# Learned estimates of DFT results (not first-principles results)

ML-r²SCAN+rVV10 predicts that Hg₂Mo₂As₃PSe₄ (Pc) has a mean electron mass of 0.53 electron masses.